Machine-learning estimates for real and hypothetical materials (not first-principles results)

[ML-r²SCAN+rVV10] B2 TmTl(110) deposited on orthorhombic TiSi(001) (remark: this method failed a lab check): work of separation (WoS) = 2.24 J/m²
[ML-r²SCAN+rVV10] cubic V3Sb(100) deposited on cubic InAs(110) (remark: this method failed a lab check): work of separation (WoS) = 2.19 J/m²
[ML-r²SCAN+rVV10] orthorhombic SnS(100) deposited on cubic perovskite RbCaF3(100) (remark: this method failed a lab check): work of separation (WoS) = 0.37 J/m²
[ML-r²SCAN+rVV10] chalcopyrite MgGeP2(110) deposited on trirutile MgSb2O6(100), coincidence cell 2 (remark: this method failed a lab check): work of separation (WoS) = 1.82 J/m²
[ML-r²SCAN+rVV10] hexagonal ZnS(10-10) [4H polytype] deposited on orthorhombic SrCaGe(100) (remark: this method failed a lab check): work of separation (WoS) = 1.23 J/m²
[ML-r²SCAN+rVV10] tetragonal RbAlF4(001) deposited on polar orthorhombic ZrO2(100) (remark: this method failed a lab check): work of separation (WoS) = 0.20 J/m²
[ML-r²SCAN+rVV10] orthorhombic Sr2Ge(001) deposited on orthorhombic HfTe5(010) (remark: this method failed a lab check): work of separation (WoS) = 0.90 J/m²
[ML-r²SCAN+rVV10] CsCl-type VTc(100) deposited on hexagonal BN(0001) (remark: this method failed a lab check): work of separation (WoS) = 0.94 J/m²
[ML-r²SCAN+rVV10] cubic LaPd3(100) deposited on tetragonal MgH2(100) (remark: this method failed a lab check): work of separation (WoS) = 1.86 J/m²
[ML-r²SCAN+rVV10] hexagonal BaAgSb(10-12) deposited on WC-type ZrTe(10-11) (remark: this method failed a lab check): work of separation (WoS) = 1.49 J/m²
[ML-r²SCAN+rVV10] cubic PtAl(100) deposited on tetragonal NiSi3P4(102) (remark: this method failed a lab check): work of separation (WoS) = 1.78 J/m²
[ML-r²SCAN+rVV10] Pm-3m LaCd(100) on C2/m Nb2Se(001) (remark: this method failed a lab check): work of separation (WoS) = 1.83 J/m²
[ML-r²SCAN+rVV10] cubic BeSe(110) deposited on trigonal B2O3(01-11) (remark: this method failed a lab check): work of separation (WoS) = 0.31 J/m²
[ML-r²SCAN+rVV10] I4/mmm In(101) on Cmc21 Zn2PN3(100) (remark: this method failed a lab check): work of separation (WoS) = 0.99 J/m²
[ML-r²SCAN+rVV10] cubic CaSe(100) deposited on trigonal PtSe2(0001) (remark: this method failed a lab check): work of separation (WoS) = 0.40 J/m²
[ML-r²SCAN+rVV10] cubic GaP(110) deposited on rhombohedral CuRhO2(10-14) (remark: this method failed a lab check): work of separation (WoS) = 1.74 J/m²